Approximate values: calculated results with some random noise added.

The complex binding energy (Fermi level in the middle of the gap, positive means attraction) obtained with approximate DFT-HSE06 for C on S's site next to a vacancy of Mo in 2H-MoS2 (P63/mmc) (remark: C_S–v_Mo can rearrange into a lower defect) is 1.8 eV.
The approximate PBE0 data give the complex binding energy ((Mo_In–O_i)³⁺ from Mo_In³⁺ + O_i⁰, positive means attraction) for the O_i-Mo_In associate in bixbyite In2O3 as about 0.3 eV.
Note on the Zr_Hf-Ta_Hf associate in HfO2 (hafnium oxide) (Pca2_1) (remark: some electrons of Ta_Hf–Zr_Hf(-4) may be the host's own; some electrons of Ta_Hf(-4) may be the host's own): complex binding energy ((Ta_Hf–Zr_Hf)⁴⁻ from Ta_Hf⁴⁻ + Zr_Hf⁰, positive means attraction) with approximate DFT-HSE06 is 0.35 eV.
[approximate DFT-r2SCAN] The complex binding energy ((S_N–V_N)⁰ from S_N⁺ + V_N⁻, positive means attraction) for the V_N-S_N associate in w-AlN is about 1.04 eV.
Within the approximate PBE0 approximation, the complex binding energy ((Sn_Hf–Sn_Hf)⁰ from Sn_Hf⁰ + Sn_Hf⁰, positive means attraction) for the Sn_Hf-Sn_Hf associate in baddeleyite-type HfO2 takes the value about -0.02 eV.
System: the Sn_Zn-Ga_Zn associate in wurtzite ZnO (P6_3mc); functional: approximate DFT-HSE06; complex binding energy (Fermi level at the valence band maximum, positive means attraction): about -0.6 eV.
Density functional theory with approximate DFT-HSE06 puts the complex binding energy (Fermi level at the valence band maximum, positive means attraction) for the V_P-Si_In associate in zinc blende InP at -0.67 eV.
Evaluating the complex binding energy (Fermi level at the conduction band minimum, positive means attraction) for the N_Si-C_Si associate in diamond cubic Si with approximate DFT-HSE06 gives 0.76 eV.
As for the Sb_Sn-Sb_Sn associate in rutile SnO2 (P4_2/mnm), the complex binding energy (Fermi level at the conduction band minimum, positive means attraction) with approximate DFT-HSE06 comes out at about -0.6 eV.
The short answer is that the approximate PBE0 complex binding energy ((Mg_Al–Mg_Al)⁻ from Mg_Al⁻ + Mg_Al⁰, positive means attraction) for the Mg_Al-Mg_Al associate in θ-Al2O3 (C2/m) is about 0.15 eV.
Note that the approximate DFT-HSE06 complex binding energy (Fermi level at the valence band maximum, positive means attraction) for As on C's site next to interstitial C in C (Fd-3m) is 0.4 eV.
